Estimates, from a fitted model

The reference value for the ML-estimated band gap of LiFeP1.7N0.3O7 (P2_1) is 2.7 eV.
The reference value for the ML-estimated bulk modulus B of Al2Si0.935O5.44F0.56H0.408 is 193 gigapascals.
The reference value for the ML-estimated band gap of Tb4TiS4O4 is 0.77 eV.
The reference value for the ML-estimated band gap of Cd0.61Zn0.39Te is 1.2 eV.